Task: estimate the ML-r2SCAN+rVV10 result for amorphous Sb57K13Se23S7 (remark: a learned potential made the glass).
Answer: mean coordination number ⟨r⟩ 3.3

Task: estimate the ML-r²SCAN result for Li4CoFeS4 in Cm, monoclinic.
Answer: highest lattice vibrational frequency 445 1/cm

Q: What does ML-r2SCAN+U give for Zn4Mn3O10 in Pbca, orthorhombic?
A: The energy difference from the first conduction band to the next with the same spin is 0.00 eV.

Q: What does ML-r²SCAN give for Zr4Co6Mo9Pt2C6 in P4/m, tetragonal?
A: The unscreened Drude plasma frequency ħω_p is 2.15 eV.

Task: estimate the ML-r²SCAN result for ScZrPd6 in Fm-3m, cubic.
Answer: optical dielectric constant (real part, 633 nm) 24.6

Q: What does ML-r2SCAN and r2SCAN+rVV10 give for Ca2NI in P21/c?
A: The refr. index is 2.22.

Task: estimate the ML-r2SCAN+rVV10 result for CuV2S6 in C2/m.
Answer: bulk-to-shear modulus ratio 1.90

Q: What does ML-r2SCAN+rVV10 give for Cu2InAlTe4 in I-4, tetragonal (at T = 300 K)?
A: The lattice thermal diffusivity α_L is 5.9 mm²/s.

Task: estimate the ML-r2SCAN+U result for MgMnSnF6 in P312.
Answer: C44 33.7 GPa

Task: estimate the ML-r2SCAN shifted to the HSE06 gap result for BiV3O9 in C2/c, monoclinic.
Answer: Δn(λ → ∞) 0.066

Q: What does ML-r²SCAN give for Ba3Ni6AgAsP in P-1, triclinic (remark: probably metallic, and in good metals electrons carry most of the heat)?
A: The κ_min is 0.575 W m-1 K-1.

Task: estimate the ML-r²SCAN result for Mn3Ag5AsO in Pmmn, orthorhombic.
Answer: plasmonic quality factor −ε_1/ε_2 at 633 nm 0.11

Task: estimate the ML-r2SCAN+U and HSE06 result for MgAs5O8 in I-4m2, tetragonal.
Answer: largest longitudinal piezoelectric stress constant 0.36 C m⁻²

Q: What does ML-r2SCAN+rVV10 give for the cubic ZnTe(110)/rhombohedral Ba2BiSbO6(10-14) interface?
A: The shortest interatomic distance across the interface is 1.93 Å.

Task: estimate the ML-r²SCAN result for Pd8Sn2Te in C2, monoclinic.
Answer: ε_2 at 633 nm 17.5

Q: What does ML-r2SCAN+rVV10 give for NaHTe in P2_1/m, monoclinic?
A: The m_e*[001] is 0.59 m0.